Formula & Method & Remark & Work of separation [J/m²] \\
\hline
bilayer of InGeTe & ML-r2SCAN+rVV10 & this method failed a lab check & 0.25 \\
bilayer of Ti$_2$FeCl$_{10}$ & ML-r2SCAN+rVV10 & this method failed a lab check & 0.21 \\
bilayer of ZrNbS$_4$ & ML-r2SCAN+rVV10 & this method failed a lab check & 0.33 \\
bilayer of BaSnF4 & ML-r2SCAN+rVV10 & this method failed a lab check & 0.32 \\
bilayer of FeS & ML-r2SCAN+rVV10 & this method failed a lab check & 0.33 \\
bilayer of TiNbS$_4$ & ML-r2SCAN+rVV10 & this method failed a lab check & 0.35 \\
bilayer of SnTiTe$_4$ & ML-r2SCAN+rVV10 & this method failed a lab check & 0.35 \\
bilayer of TaRuBr$_4$ & ML-r2SCAN+rVV10 & this method failed a lab check & 0.24 \\
bilayer of MoAg$_2$S$_4$ & ML-r2SCAN+rVV10 & this method failed a lab check & 0.25 \\
bilayer of TiSe$_2$ & ML-r2SCAN+rVV10 & this method failed a lab check & 0.33 \\
bilayer TaPd2Se2 & ML-r2SCAN+rVV10 & this method failed a lab check & 0.38 \\
bilayer of CoNiSe$_4$ & ML-r2SCAN+rVV10 & this method failed a lab check & 0.69 \\
bilayer of MoBr$_2$O$_6$ & ML-r2SCAN+rVV10 & this method failed a lab check & 0.42 \\
bilayer LuOI & ML-r2SCAN+rVV10 & this method failed a lab check & 0.26 \\
bilayer of TiSiTe & ML-r2SCAN+rVV10 & this method failed a lab check & 0.46 \\
bilayer of SnBi$_2$Te$_2$S$_2$ & ML-r2SCAN+rVV10 & this method failed a lab check & 0.29 \\
bilayer of Ta$_3$Br$_8$ & ML-r2SCAN+rVV10 & this method failed a lab check & 0.24 \\
bilayer of NaTe & ML-r2SCAN+rVV10 & this method failed a lab check & 0.29 \\
bilayer of Nb$_2$GeTe$_4$ & ML-r2SCAN+rVV10 & this method failed a lab check & 0.33 \\
bilayer of PdTeS & ML-r2SCAN+rVV10 & this method failed a lab check & 0.55 \\
bilayer of Ta$_3$MoSe$_8$ & ML-r2SCAN+rVV10 & this method failed a lab check & 0.36 \\
bilayer MgNiS4 & ML-r2SCAN+rVV10 & this method failed a lab check & 0.38 \\
bilayer AgNH3Br & ML-r2SCAN+rVV10 & this method failed a lab check & 0.33 \\
bilayer MnBr2 & ML-r2SCAN+rVV10 & this method failed a lab check & 0.20 \\